Properties predicted by machine learning for known or invented materials (not simulated directly).

Zn2SnSe4 (space group I-4), V on Zn's site
functional: ML-HSE
remark: further charges may be stable
donor level (0/+) above Ev: 1.16 eV

ordered Ga0.5Al0.5N (space group P3m1, #156), Si substitutional on Ga
functional: ML-HSE
remark: further charges may be stable
donor level (0/+) above Ev: 4.19 eV

In3AlN4 (space group Cm), Sb on In's site
functional: ML-r²SCAN with HSE06 band edges
remark: further charges may be stable
donor level (0/+) above Ev: 1.39 eV

Bi2Se2S (space group Pnma), F on Se's site
functional: ML-r²SCAN+rVV10 with HSE06 band edges
remark: further charges may be stable
donor level (0/+) above Ev: 1.56 eV

Sr2P2S6 (space group P21/c, #14), missing S atom
functional: ML-DD-RSH-CAM
remark: further charges may be stable
donor level (0/+) above Ev: 1.19 eV

Zn4Li2O5 (space group I-4, #82), Cl substitutional on O
functional: ML-HSE
remark: further charges may be stable
donor level (0/+) above Ev: 3.13 eV

SnGa2MgAs4 (space group I-42m, #121), Ga-on-Mg antisite
functional: ML-HSE
remark: further charges may be stable
donor level (0/+) above Ev: 1.12 eV

Ca4Li2SiTe3 (space group Pmmn, #59), missing Te atom
functional: ML-r²SCAN with HSE06 band edges
remark: further charges may be stable
donor level (0/+) above Ev: 0.92 eV

Cu2SrGeS4 (space group P3221, #154), Zr substitutional on Cu
functional: ML-r²SCAN with HSE06 band edges
remark: further charges may be stable
donor level (0/+) above Ev: 1.67 eV

Y2Si2O7 (space group P21/c, #14), missing Si atom
functional: ML-r²SCAN with HSE06 band edges
remark: further charges may be stable
donor level (0/+) above Ev: 2.18 eV

K4CdHgTe4 (space group P3), La on Hg's site
functional: ML-r²SCAN+rVV10 with HSE06 band edges
remark: further charges may be stable
donor level (0/+) above Ev: 1.64 eV

CaSc2(SO3)4 (space group P-1), I on O's site
functional: ML-r²SCAN with HSE06 band edges
remark: further charges may be stable
donor level (0/+) above Ev: 2.78 eV